Surrogate-model predictions

trigonal BaMg2Sb2 (0001) on a trigonal CaMg2Bi2 (0001) substrate / ML-r²SCAN+rVV10 / work of separation per unit area: 1.3 J/m²
cubic Ca (111) on a C15 ZrW2 (111) substrate / ML-r²SCAN+rVV10 / work of separation per unit area: 2.4 J/m²
Cmcm NiB(010) on R-3m RbLaS2(10-14) / ML-r²SCAN+rVV10 (remark: this method failed a lab check: work of separation) / work of separation per unit area: 0.8 J/m²
cubic PtSn2 (110) on an orthorhombic Nb2B3 (010) substrate / ML-r²SCAN+rVV10 / work of separation per unit area: 2.8 J/m²
hexagonal Nb3Te4 (10-10) on a tetragonal Cu2ZnGeS4 (001) substrate / ML-r²SCAN+rVV10 (remark: this method failed a lab check: work of separation) / work of separation per unit area: 0.9 J/m²
Fm-3m Pd(110) on Pm-3m NdCd(100) / ML-r²SCAN+rVV10 / work of separation per unit area: 4.7 J/m²
hexagonal AuSn (10-11) on a zircon-type TbAsO4 (100) substrate / ML-r²SCAN+rVV10 (remark: this method failed a lab check: work of separation) / work of separation per unit area: 0.6 J/m²
tetragonal CuInS2 (101) on a tetragonal Sr2ZnN2 (110) substrate / ML-r²SCAN+rVV10 / work of separation per unit area: 1.4 J/m²
cubic CoSi2 (111) on a tetragonal TeO2 (110) substrate / ML-r²SCAN+rVV10 (remark: this method failed a lab check: work of separation) / work of separation per unit area: 1.8 J/m²
tetragonal Ti2N (210) on a rhombohedral ScCl3 (0001) substrate / ML-r²SCAN+rVV10 (remark: this method failed a lab check: work of separation) / work of separation per unit area: 0.8 J/m²
P4/mmm Sr2Nb5O9(001) on Cmcm TiSi2(010) / ML-r²SCAN+rVV10 / work of separation per unit area: 1.9 J/m²
orthorhombic KO (010) on a monoclinic Y2SiO5 (10-1) substrate / ML-r²SCAN+rVV10 / work of separation per unit area: 1.1 J/m²
tetragonal Ta5Si3 (110) on a tetragonal PdHg (101) substrate / ML-r²SCAN+rVV10 / work of separation per unit area: 3.2 J/m²
C2/m TaSb2(10-1) on P-3m1 Ta2C(0001) / ML-r²SCAN+rVV10 / work of separation per unit area: 2.6 J/m²
tetragonal Mo3B2 (100) on a cubic LiZn (111) substrate / ML-r²SCAN+rVV10 / work of separation per unit area: 2.9 J/m²
TiO2 (101) (rutile structure)–Al3Sc (111) interface / ML-r²SCAN+rVV10 (remark: this method failed a lab check: a work of adhesion's change between two substrates) / interface separation energy: 1.7 J/m²